ML-r2SCAN+rVV10 gives cubic scandium trialuminide (110) on a cubic SrHg(111) substrate (remark: this method failed a lab check) a work of separation of 1.76 J/m².

ML-r2SCAN+rVV10 gives I4/mcm Zr2Si(101) on P-62m Pd2Si(10-10), fit 3 (remark: this method failed a lab check) a work of separation of 3.54 J/m².

ML-r2SCAN+rVV10 predicts that oP10-CrB4(101) on a tetragonal barium orthostannate (001) substrate (remark: this method failed a lab check) has a work of separation of 1.01 J/m².

ML-r2SCAN+rVV10 predicts that monoclinic lithium orthotantalate (001) on a tetragonal lanthanum oxytelluride (102) substrate, fit 2 (remark: this method failed a lab check) has a work of separation of 0.95 J/m².

ML-r2SCAN+rVV10 predicts that rhombohedral PdCoO2(01-12) on a trigonal silica(10-11) substrate, fit 3 (remark: this method failed a lab check) has a work of separation of 1.94 J/m².

ML-r2SCAN+rVV10 predicts that hexagonal cobalt(0001) on a cubic gallium phosphide (100) substrate (remark: this method failed a lab check) has a work of separation of 2.81 J/m².

ML-r2SCAN+rVV10 gives Fm-3m TiN(100) on P4/mmm CuAu(101) (remark: this method failed a lab check) a work of separation of 1.61 J/m².

ML-r2SCAN+rVV10 predicts that rhombohedral ferric oxide (0001) on a trigonal silica(10-11) substrate, fit 2 (remark: this method failed a lab check) has a work of separation of 2.36 J/m².

ML-r2SCAN+rVV10 predicts that cubic zirconium dodecaboride (111) on an orthorhombic AlGaN2(100) [wurtzite (11-20)] substrate (remark: this method failed a lab check) has a work of separation of 3.27 J/m².

ML-r2SCAN+rVV10 gives tetragonal iron platinum (101) on a cubic AuZn(100) substrate (remark: this method failed a lab check) a work of separation of 3.07 J/m².

ML-r2SCAN+rVV10 gives cubic SrMg(110) on a cubic sodium bromide (100) substrate (remark: this method failed a lab check) a work of separation of 0.30 J/m².

ML-r2SCAN+rVV10 gives cubic niobium-tin(100) on a cubic scandium monosulfide (100) substrate (remark: this method failed a lab check) a work of separation of 1.91 J/m².

ML-r2SCAN+rVV10 predicts that hexagonal nickel arsenide (10-10) on a tetragonal pentamolybdenum trisilicide (101) substrate (remark: this method failed a lab check) has a work of separation of 2.90 J/m².

ML-r2SCAN+rVV10 gives C2/c Ba2ZnO3(001) on R-3 CaSnO3(01-12) (remark: this method failed a lab check) a work of separation of 1.45 J/m².

ML-r2SCAN+rVV10 predicts that cubic lithium sulfide (111) on a chalcopyrite CaGeN2(110) substrate, fit 2 (remark: this method failed a lab check) has a work of separation of 0.80 J/m².

ML-r2SCAN+rVV10 gives cubic carbon(111) on a bcc molybdenum(100) substrate (remark: this method failed a lab check) a work of separation of 6.07 J/m².

ML-r2SCAN+rVV10 predicts that tetragonal magnesium silicon arsenide (001) on a monoclinic titanium trisulfide (001) substrate (remark: this method failed a lab check) has a work of separation of 0.49 J/m².

ML-r2SCAN+rVV10 gives cubic potassium hexafluorosilicate (111) on a trigonal BaMg2Bi2(0001) substrate (remark: this method failed a lab check) a work of separation of 0.24 J/m².

ML-r2SCAN+rVV10 predicts that orthorhombic calcium zirconate (001) on a tetragonal SrAu2O4(100) substrate (remark: this method failed a lab check) has a work of separation of 2.04 J/m².

ML-r2SCAN+rVV10 predicts that I41/amd TiO2(101) on R-3 CaPtF6(01-12) (remark: this method failed a lab check) has a work of separation of 0.70 J/m².

ML-r2SCAN+rVV10 predicts that rhombohedral calcium cyanamide (01-12) on a δ-Ni2Si(101) substrate (remark: this method failed a lab check) has a work of separation of 1.16 J/m².

ML-r2SCAN+rVV10 predicts that monoclinic Pt3Si(10-1) on a cubic boron arsenide (110) substrate (remark: this method failed a lab check) has a work of separation of 2.26 J/m².

ML-r2SCAN+rVV10 gives C2/c Y2SiO5(10-1) on P213 FeSi(100) (remark: this method failed a lab check) a work of separation of 1.34 J/m².

ML-r2SCAN+rVV10 predicts that cubic cesium auride (110) on a tetragonal barium molybdate (112) substrate, fit 2 (remark: this method failed a lab check) has a work of separation of 0.54 J/m².

ML-r2SCAN+rVV10 gives R-3c CaCO3(10-14) on C2/c CaAl4O7(100) (remark: this method failed a lab check) a work of separation of 1.11 J/m².

ML-r2SCAN+rVV10 gives cubic indium antimonide (100) on a cubic strontium zirconate (100) substrate (remark: this method failed a lab check) a work of separation of 0.77 J/m².

ML-r2SCAN+rVV10 predicts that antiperovskite Na3OCl(110) on a monoclinic lanthanum niobate (010) substrate (remark: this method failed a lab check) has a work of separation of 0.60 J/m².

ML-r2SCAN+rVV10 predicts that P6/mmm LaZn5(10-10) on R3m BaTiO3(11-20) (remark: this method failed a lab check) has a work of separation of 1.73 J/m².

ML-r2SCAN+rVV10 predicts that monoclinic lead sesquioxide (100) on a hexagonal tantalum diboride (10-11) substrate (remark: this method failed a lab check) has a work of separation of 1.91 J/m².

ML-r2SCAN+rVV10 predicts that F-43m SiC(110) on P4/mcc NbTe4(110) (remark: this method failed a lab check) has a work of separation of 0.94 J/m².

ML-r2SCAN+rVV10 gives orthorhombic hafnium monosilicide (110) on a hexagonal chromium disilicide (10-10) substrate (remark: this method failed a lab check) a work of separation of 3.45 J/m².

ML-r2SCAN+rVV10 predicts that orthorhombic Nb3B4(001) on a bcc niobium(110) substrate (remark: this method failed a lab check) has a work of separation of 4.67 J/m².